Machine-learning estimates, not calculations

4H-SiC [P6_3mc], vanadium-on-Si substitution next to a Pd-on-Si substitution by ML-predicted hybrid DFT (HSE06) → binding energy E_b ((Pd_Si–vanadium_Si)′ formed from Pd_Si′ + vanadium_Si×, > 0 is attractive) 0.48 eV
monoclinic HfO2 [P21/c], Cd on Hf's site next to interstitial Cu by estimated hybrid DFT (HSE06) → binding energy E_b ((Cd_Hf–Cu_i)′′′ formed from Cd_Hf′′ + Cu_i′, > 0 is attractive) 0.17 eV
sapphire (Al2O3), interstitial Cu next to a Cl-on-O substitution by ML-estimated hybrid DFT (HSE06) (remark: shallow levels aren't counted) → E(3+/2+) - E_VBM 2.29 eV
c-Si, interstitial Mn next to a substitutional Pt impurity by ML-estimated hybrid DFT (HSE06) → binding energy E_b ((Pt_Si–Mn_i)•• formed from Pt_Si× + Mn_i••, > 0 is attractive) 0.9 eV
w-AlN, N vacancy next to a N vacancy by ML-predicted hybrid DFT (HSE06) (remark: shallow levels aren't counted) → E(+/0) - E_VBM 3.74 eV
low quartz (SiO2), interstitial Li next to an O vacancy by ML-hybrid DFT (HSE06) (remark: shallow levels aren't counted) → E(+/0) - E_VBM 5.91 eV
α-GaN, S-on-N substitution next to a F-on-N substitution by estimated hybrid DFT (HSE06) → binding energy E_b (n-type limit, E_F = E_c, > 0 is attractive) 0.69 eV
InGaZnO4 [P2/m], Li on Zn's site next to Lu on Ga's site, an ordered alloy by ML-hybrid DFT (HSE06) → binding energy E_b ((Li_Zn–Lu_Ga)× formed from Li_Zn× + Lu_Ga×, > 0 is attractive) 0.16 eV